Machine-learning estimates, not calculations

According to ML-HSE06 hybrid DFT, Ti on In's site next to interstitial H in zinc-blende InP in F-43m (remark: shallow levels aren't counted) has a double donor level (+2/+1) above Ev of 0.57 eV. According to ML-HSE06 hybrid DFT, Cl on Te's site next to Si on Te's site in zinc-blende CdTe in F-43m (remark: shallow levels aren't counted) has a transition level (+1/-1) above Ev of 0.52 eV. At the surrogate r2SCAN meta-GGA level, diffusion of Zn-site Mn via Zn vacancies in TeZn (q=-2) shows a migration barrier of 1.34 eV. According to ML-estimated HSE06 hybrid DFT, a complex of F substituting for O and Sn substituting for Si in sinoite (N2OSi2) has a binding energy Eb (energy cost of separating the pair) for neutral defects of 1.54 eV. According to surrogate HSE06 hybrid DFT, Te diffusing interstitially in Ga2O3 in C2/m (β-phase, q=+4) has a migration barrier of 1.33 eV. According to estimated HSE06 hybrid DFT, a complex of O substituting for N and Te substituting for N in GaN has a binding energy Eb (energy cost of separating the pair) for (O_{N}–Te_{N})^•• from O_{N}^• + Te_{N}^• of -0.26 eV. According to ML-predicted HSE06 hybrid DFT, a complex of Ti substituting for Sc and a vacant Sc site in C-type O3Sc2 has a binding energy Eb (energy cost of separating the pair) for (Ti_{Sc}–Va_{Sc})′′′ from Ti_{Sc}^× + Va_{Sc}′′′ of 0.28 eV. At the surrogate HSE06 hybrid DFT level, a complex of Se substituting for O and Sn substituting for In in bixbyite In2O3 in Ia-3 shows a binding energy Eb (energy cost of separating the pair) for (Se_{O}–Sn_{In})^••••• from Se_{O}^•••• + Sn_{In}^• of -1.46 eV. At the surrogate HSE06 hybrid DFT level, As on O's site next to Ga on La's site in hexagonal La2O3 in P-3m1 shows a binding energy Eb (energy cost of separating the pair) for Fermi energy at mid-gap of 1.29 eV. According to ML-estimated HSE06 hybrid DFT, a complex of Be substituting for Si and Ge substituting for Si in α-quartz O2Si in P3221 (remark: shallow levels aren't counted) has a donor level (+1/0) above Ev of 0.39 eV. According to estimated HSE06 hybrid DFT, Zn on Ge's site next to a vacancy of Ge in diamond-cubic Ge in Fd-3m has a binding energy Eb (energy cost of separating the pair) for (Zn_{Ge}–Va_{Ge})^× from Zn_{Ge}′′ + Va_{Ge}^× + 2 h⁺ of 1.34 eV. At the ML-predicted HSE06 hybrid DFT level, Ta on W's site next to Ti on W's site in 2H-WSe2 in P63/mmc (remark: shallow levels aren't counted) shows an acceptor level (0/-1) above Ev of 0.13 eV. According to ML-predicted r2SCAN meta-GGA, As diffusing interstitially in HfO2 in P21/c (monoclinic, q=+5) has a migration barrier of 2.74 eV. According to ML-predicted HSE06 hybrid DFT, a complex of Cl substituting for N and Re substituting for Al in AlN (remark: shallow levels aren't counted) has a donor level (+1/0) above Ev of 4.83 eV. According to surrogate HSE06 hybrid DFT, a complex of Br substituting for O and a Co interstitial in anatase (O2Ti) has a binding energy Eb (energy cost of separating the pair) for (Br_{O}–Co_{i})^•••• from Br_{O}^• + Co_{i}^••• of -0.31 eV. At the estimated HSE06 hybrid DFT level, In diffusing interstitially in CaF2 in Fm-3m (fluorite-type, q=+1) shows a migration barrier of 1.15 eV. According to ML-estimated HSE06 hybrid DFT, a complex of Hf substituting for Zr and Si substituting for O in monoclinic O2Zr has a binding energy Eb (energy cost of separating the pair) for (Hf_{Zr}–Si_{O})^× from Hf_{Zr}^× + Si_{O}^× of 0.05 eV. At the ML-predicted HSE06 hybrid DFT level, Y on Ga's site next to a vacancy of Ga in zinc-blende GaAs in F-43m shows a binding energy Eb (energy cost of separating the pair) for (Y_{Ga}–Va_{Ga})′′ from Y_{Ga}^× + Va_{Ga}′′ of 0.34 eV. At the ML-predicted HSE06 hybrid DFT level, a complex of I substituting for N and Sn substituting for B in h-BN in P63/mmc (remark: shallow levels aren't counted) shows an acceptor level (0/-1) above Ev of 4.78 eV. According to ML-estimated HSE06 hybrid DFT, a complex of Mg substituting for Si and a Co interstitial in 4H-CSi in P63mc (remark: shallow levels aren't counted) has a double donor level (+2/+1) above Ev of 0.1 eV. At the ML-predicted r2SCAN meta-GGA level, Co migration by the interstitial mechanism in Cu2O in Pn-3m (cuprite, charge +3) shows a migration barrier of 0.86 eV. At the estimated r2SCAN meta-GGA level, Hf diffusing interstitially in O3Y2 in Ia-3 (bixbyite, q=+2) shows a migration barrier of 1.89 eV. According to ML-HSE06 hybrid DFT, a complex of C substituting for O and a Li interstitial in OZn (remark: shallow levels aren't counted) has a transition level (+3/+1) above Ev of 0.4 eV. According to ML-predicted HSE06 hybrid DFT, Cu on Zr's site next to Y on Zr's site in ZrSiO4 in I41/amd (remark: shallow levels aren't counted) has a triple acceptor level (-2/-3) above Ev of 2.39 eV.